Machine-learning estimates, not calculations

estimated r²SCAN+rVV10 gives the cubic iridium (100)/orthorhombic YCuS₂ (101) interface (remark: this method failed a lab check: work of separation) a work of separation per unit area of 2.36 J m-2. estimated r²SCAN+rVV10 gives the orthorhombic titanium monosilicide (210)/orthorhombic TcP₃ (100) interface (remark: this method failed a lab check: work of separation) a work of separation per unit area of 2.59 J m-2.